Compound & Symmetry & Case & Method & Remark & Donor level (+1/0) above E$_{v}$ [eV] \\
\hline
Cs2NaNbOF5 & I4mm & F vacancy & ML-HSE06 & further charges may be stable & 1.76 \\
BRbSe$_{3}$ & P2$_{1}$/c, no. 14 & H$_\text{i}$ & ML-HSE06 & further charges may be stable & 0.75 \\
Ba2AlNbO6 & Fm-3m & S on O's site & ML-r²SCAN with HSE06 band edges & further charges may be stable & 1.31 \\
AgAlGe$_{2}$O$_{6}$ & C2/c, no. 15 & Mn$_\text{Al}$ & ML-r²SCAN with HSE06 band edges & further charges may be stable & 0.74 \\
Sc2GeO5 & Cmcm & Fe on Ge's site & ML-HSE06 & further charges may be stable & 0.88 \\
zinc pyroarsenate & C2/c, no. 15 & Mo$_\text{As}$ & ML-r²SCAN with HSE06 band edges & further charges may be stable & 3.26 \\
ErBi2O4Cl & P4/mmm & interstitial H & ML-r²SCAN with HSE06 band edges & further charges may be stable; 4f levels left out & 2.43 \\
zinc metastannate & R3c, no. 161 & V$_\text{O}$ & ML-HSE06 & further charges may be stable & 2.70 \\
Cs$_{3}$S$_{3}$Si & C2/m, no. 12 & V$_\text{S}$ & ML-r²SCAN+rVV10 with HSE06 band edges & further charges may be stable & 1.22 \\
ScSnTaO6 & P42nm & Rh on Ta's site & ML-HSE06 & further charges may be stable & 0.39 \\
B$_{22}$Be$_{6}$Mg$_{2}$P$_{4}$S$_{11}$ & I$\bar{4}$2m, no. 121 & S$_\text{i}$ & ML-r²SCAN+rVV10 with HSE06 band edges & further charges may be stable & 0.59 \\
HZO & P$\bar{1}$, no. 2 & V$_\text{O}$ & ML-HSE06 & further charges may be stable & 4.13 \\